Surrogate-model predictions

- bixbyite In2O3, lutetium–sulfur complex (Lu_{In}–S_{O}): ML-estimated HSE06 E_b ((Lu_{In}-S_{O})⁰ formed from Lu_{In}⁰ + S_{O}⁰, positive means attraction) -0.22 eV
- monoclinic HfO2 (P21/c), Be on Hf's site next to C on O's site: ML-HSE06 E_b ((Be_{Hf}-C_{O})⁺² formed from Be_{Hf}⁻² + C_{O}⁺⁴, positive means attraction) 4.79 eV
- 4H-SiC, iron interstitial migration, charge state +1: surrogate r2SCAN migration barrier 2.23 eV
- wurtzite GaN (P63mc), molybdenum–zinc complex (Mo_{Ga}–Zn_{Ga}): estimated HSE06 E_b (neutral defects, positive means attraction) 2.75 eV
- monoclinic ZrO2 (P21/c), vacancy–sodium complex (V_{Zr}–Na_{i}): surrogate HSE06 E_b (neutral defects, positive means attraction) 5.2 eV
- θ-Al2O3, chromium interstitial migration, charge state +2: ML-HSE06 migration barrier 0.73 eV
- quartz (SiO2) (P3221), cadmium–lutetium complex (Cd_{Si}–Lu_{Si}): ML-estimated HSE06 E_b (neutral defects, positive means attraction) 1.66 eV
- wurtzite AlN (P63mc), gallium–chromium complex (Ga_{N}–Cr_{i}): estimated HSE06 E_b (Fermi energy at the valence band edge, positive means attraction) -2.48 eV
- wurtzite ZnO (P63mc), Al on Zn's site next to interstitial C: ML-predicted HSE06 E_b (Fermi energy at mid-gap, positive means attraction) -0.49 eV
- NiSi2 (Fm-3m), Sn migration by the vacancy mechanism, fluorite-type, on Si's site, paired with a vacancy of Si: ML-r2SCAN migration barrier 1.79 eV
- diamond-cubic Si, magnesium interstitial migration, charge state 0: estimated r2SCAN migration barrier 1.22 eV
- quartz-type GeO2, boron–hafnium complex (B_{Ge}–Hf_{Ge}): ML-estimated HSE06 (remark: shallow levels aren't counted) charge-state transition level (0/+1) under the CBM 4.68 eV
- zinc-blende GaAs (F-43m), aluminum–rhenium complex (Al_{Ga}–Re_{Ga}): ML-predicted HSE06 (remark: shallow levels aren't counted) charge-state transition level (0/+1) under the CBM 0.72 eV
- ordered Hf0.5Zr0.5O2 (Pc), manganese–silicon complex (Mn_{Zr}–Si_{Hf}), ordered arrangement of the alloy atoms: ML-estimated HSE06 E_b (Fermi energy at mid-gap, positive means attraction) 0.39 eV
- beta-Ga2O3 (C2/m), Ge on Ga's site next to Nb on Ga's site: ML-estimated HSE06 E_b (Fermi energy at the conduction band edge, positive means attraction) 0.03 eV